A fitted model's guesses for real and hypothetical materials (not first-principles results)

[ML-r²SCAN with HSE06's shift] a-Bi–Y–O (34.8 at.% Bi, 5.2 at.% Y and 60 at.% O) (remark: a learned potential made the glass; this method failed a lab check): predicted Tauc gap = 3.00 eV
[ML-r²SCAN with HSE06's shift] a-Al–Hf–Zn–O (17.6 at.% Al, 14.6 at.% Hf, 6.1 at.% Zn and 61.7 at.% O) (remark: a learned potential made the glass; this method failed a lab check): predicted Tauc gap = 5.37 eV
[ML-r²SCAN with HSE06's shift] a-AgSbTeSe (atomic ratio Ag:Sb:Te:Se = 18:7:36:39) (remark: a learned potential made the glass; this method failed a lab check): predicted Tauc gap = 0.49 eV
[ML-r²SCAN with HSE06's shift] a-GaGeSeS (atomic ratio Ga:Ge:Se:S = 14:21:54:11) (remark: a learned potential made the glass; this method failed a lab check): predicted Tauc gap = 1.62 eV
[ML-r²SCAN with HSE06's shift] a-Si–Al–Ba–O–N (21.9 at.% Si, 14.2 at.% Al, 4.5 at.% Ba, 39.2 at.% O and 20.2 at.% N) (remark: a learned potential made the glass; this method failed a lab check): predicted Tauc gap = 5.15 eV
[ML-r²SCAN with HSE06's shift] amorphous Ge56As23Ta21 (remark: a learned potential made the glass; this method failed a lab check): predicted Tauc gap = 1.26 eV
[ML-r²SCAN with HSE06's shift] amorphous Ga64Nb29Al7 oxide (remark: a learned potential made the glass; this method failed a lab check): predicted Tauc gap = 4.39 eV
[ML-r²SCAN with HSE06's shift] a-Si–Al–B–O–N (28.9 at.% Si, 6.8 at.% Al, 4.4 at.% B, 29.9 at.% O and 29.9 at.% N) (remark: a learned potential made the glass; this method failed a lab check): predicted Tauc gap = 5.13 eV
[ML-r²SCAN with HSE06's shift] a-GeAsS (atomic ratio Ge:As:S = 32:64:4) (remark: a learned potential made the glass; this method failed a lab check): predicted Tauc gap = 0.63 eV
[ML-r²SCAN with HSE06's shift] amorphous B70Ni18Hf12 oxide (remark: a learned potential made the glass; this method failed a lab check): predicted Tauc gap = 5.50 eV
[ML-r²SCAN with HSE06's shift] amorphous Ge12Te42S46 (remark: a learned potential made the glass; this method failed a lab check): predicted Tauc gap = 0.89 eV
[ML-r²SCAN with HSE06's shift] a-AgGeTe (atomic ratio Ag:Ge:Te = 72:10:18) (remark: a learned potential made the glass; this method failed a lab check): predicted Tauc gap = 1.43 eV
[ML-r²SCAN with HSE06's shift] a-ZrGeAs (atomic ratio Zr:Ge:As = 26:3:71) (remark: a learned potential made the glass; this method failed a lab check): predicted Tauc gap = 1.77 eV
[ML-r²SCAN with HSE06's shift] a-SbTeSe (atomic ratio Sb:Te:Se = 11:78:11) (remark: a learned potential made the glass; this method failed a lab check): predicted Tauc gap = 0.51 eV
[ML-r²SCAN with HSE06's shift] a-SnGeSbTe (atomic ratio Sn:Ge:Sb:Te = 13:53:3:31) (remark: a learned potential made the glass; this method failed a lab check): predicted Tauc gap = 0.27 eV
[ML-r²SCAN with HSE06's shift] a-ZnSbTeS (atomic ratio Zn:Sb:Te:S = 42:13:12:33) (remark: a learned potential made the glass; this method failed a lab check): predicted Tauc gap = 1.41 eV